Estimates for ideal, clean interfaces

formula; method; ideal work of separation (W_sep) [J m⁻²]
I41/amd Mo2N(100) on Fm-3m Pt(110); ML-predicted r²SCAN+rVV10; 4.05